hexagonal sodium beryllium antimonide NaBeSb (space group P6_3/mmc, no. 194) / ML-r2SCAN + spin-orbit coupling / valence spin splitting coefficient α: 0.0000 eV Å
InBiTe4N2 (space group P4/nmm) / ML-r2SCAN+rVV10 / resistivity times mean free path along worst axis: 307 ×10⁻¹⁶ Ω m²
tetragonal Sc-Ru-Pt compound Sc3Ru2Pt (space group P4/mmm, no. 123) / ML-DFT-r2SCAN / estimated band gap with spin-orbit coupling: 0.00 eV
trigonal Mg3Si2TiO9 (space group P-3m1, no. 164) / ML-DFT-r2SCAN / vibrational free energy (298 K): 70 meV/atom
cubic Rh-Y-Ga compound Rh2YGa (space group Fm-3m, no. 225) / ML-DFT-r2SCAN / absorption of a small sphere in water (700 to 1350 nm): 5.10 μm²/μm³
orthorhombic La-Ni-Al compound LaNi2Al10 (space group Fmmm, no. 69) / ML-DFT-r2SCAN / plasmonic quality −ε1/ε2 at 633 nm: 0.46
Nb4C2AsS (space group P-6m2) / ML-DFT-r2SCAN / highest plasma frequency: 5.07 eV
rhombohedral AgScO2(01-12)/tetragonal Ba2OTe(001) / ML-r2SCAN+rVV10 / shortest distance across: 2.77 Å